# Properties predicted by machine learning for known or invented materials (not simulated directly)

Formula; Symmetry; Functional; Result
HoTe₂O₅Cl; P1̄; ML-r2SCAN meta-GGA; r2SCAN high-frequency relative permittivity 4.19
AlSeCl₇; P1; ML-HSE06 hybrid DFT; electronic part of the relative permittivity (εel) 3.08
BaAg2ZnV2S8; P-1; ML-r2SCAN and HSE06; electronic part of the relative permittivity (εel) 6.22
BaAg₂GeSe₃Te; P1; ML-HSE06 hybrid DFT; electronic part of the relative permittivity (εel) 7.05
Cs2Ge2PdCl8; C2/m; ML-r2SCAN and r2SCAN+rVV10; electronic part of the relative permittivity (εel) 3.23
KLiO2; Pmmn; ML-r2SCAN meta-GGA; r2SCAN high-frequency relative permittivity 2.51
AgCa₂GaS₄; Pca2₁; ML-r2SCAN meta-GGA; r2SCAN high-frequency relative permittivity 5.37
CsZnBe₃F₉; P6̄c2; ML-r2SCAN and HSE06; electronic part of the relative permittivity (εel) 1.88
MgNiAs₂O₇; P2₁/c; ML-HSE06 hybrid DFT; electronic part of the relative permittivity (εel) 3.11
Rb₂SrCr₂O₈; R3̄m; ML-r2SCAN and HSE06; electronic part of the relative permittivity (εel) 2.99
ScAlSiO₅; Pna2₁; ML-r2SCAN meta-GGA; electronic part of the relative permittivity (εel) 3.24
PaGeV₂O₈; Cmm2; ML-HSE06 hybrid DFT; electronic part of the relative permittivity (εel) 5.27
Na₆GaAs₃; P1̄; ML-HSE06 hybrid DFT; electronic part of the relative permittivity (εel) 6.76
Ba₂SiBi₂O₇; P2₁/m; ML-r2SCAN meta-GGA; r2SCAN high-frequency relative permittivity 3.88
Si₁₅As₁₁; P2/m; ML-r2SCAN and r2SCAN+rVV10; electronic part of the relative permittivity (εel) 8.9
Bi5GaF6; R32; ML-HSE06 hybrid DFT; electronic part of the relative permittivity (εel) 7.51
Ba₂Ga₂GeO₇; P2₁; ML-HSE06 hybrid DFT; electronic part of the relative permittivity (εel) 3.08
ScNbF₆; I4/mmm; ML-HSE06 hybrid DFT; electronic part of the relative permittivity (εel) 2.18
ScSb₃Mg₃; P6₃/mmc; ML-HSE06 hybrid DFT; electronic part of the relative permittivity (εel) 12.3
La₂Mn₃Sb₃O₁₄; C2/m; ML-HSE06 hybrid DFT; electronic part of the relative permittivity (εel) 4.12
SbAs₃Se₆; P2₁/m; ML-r2SCAN meta-GGA; r2SCAN high-frequency relative permittivity 15.8
Na8Be4Hg3ZnP8; P-4; ML-HSE06, on the structure from r2SCAN; electronic contribution to the relative permittivity at the HSE06 level 7.78
SrMnPtO₆; P312; ML-HSE06 hybrid DFT; electronic part of the relative permittivity (εel) 9.1
ThTiO4; I41/amd; ML-r2SCAN meta-GGA; electronic part of the relative permittivity (εel) 4.24
HgGaAlO₄; Imma; ML-HSE06 hybrid DFT; electronic part of the relative permittivity (εel) 4.15
Gd2ZnTiO6; P21/c; ML-HSE06 hybrid DFT; electronic part of the relative permittivity (εel) 4.64
KRbHf₂O₅; Cmcm; ML-r2SCANh; electronic part of the relative permittivity (εel) 3.21
K₆TaNb₅O₁₈; P1; ML-r2SCAN meta-GGA; r2SCAN high-frequency relative permittivity 4.67
LaY₂Si₆P₁₁; I4̄; ML-r2SCAN meta-GGA; r2SCAN high-frequency relative permittivity 12.1
CsDyS₂; Pnma; ML-r2SCAN meta-GGA; electronic part of the relative permittivity (εel) 4.57
Sr₄O(SeO₃)Se₂; Pm; ML-r2SCAN and HSE06; electronic part of the relative permittivity (εel) 4.11
PdGeSe₃; C2/m; ML-r2SCAN and r2SCAN+rVV10; electronic part of the relative permittivity (εel) 8.8